Machine-learning estimates, not calculations

Compound, Functional, Remark, Result
Pm-3m CoGa(110) on P63/mcm Hf5Ge3(10-11), ML-estimated r²SCAN+rVV10, -, work per unit area to separate the interface into two free surfaces 3.1 J/m^2
Pm-3m HfRu(110) on Pnma SnSe(100), ML-estimated r²SCAN+rVV10, this method failed a lab check: work of separation, work per unit area to separate the interface into two free surfaces 1.9 J/m^2
Fm-3m Co2MnGe(100) on Pm-3m BaSnO3(100), ML-estimated r²SCAN+rVV10, this method failed a lab check: work of separation, work per unit area to separate the interface into two free surfaces 3 J/m^2
Fd-3m LiGa(110) on P-4m2 CdZnTe2(100) [zincblende (110)], ML-estimated r²SCAN+rVV10, this method failed a lab check: work of separation, work per unit area to separate the interface into two free surfaces 1.1 J/m^2
SrAl4O7(110) with a Rh(100) overlayer, ML-estimated r²SCAN+rVV10, this method failed a lab check: work of separation, work per unit area to separate the interface into two free surfaces 1.7 J/m^2
HfSiO4(101) with a La(111) overlayer, ML-estimated r²SCAN+rVV10, this method failed a lab check: a work of adhesion's change between two substrates, reversible work per unit area to separate the interface into two free surfaces 1.9 J/m^2
Co2Al9(001) with a TbMg(100) overlayer, ML-estimated r²SCAN+rVV10, -, work per unit area to separate the interface into two free surfaces 2.9 J/m^2
RuGe(100) with a Nb(100) overlayer, ML-estimated r²SCAN+rVV10, this method failed a lab check: work of separation, work per unit area to separate the interface into two free surfaces 4.5 J/m^2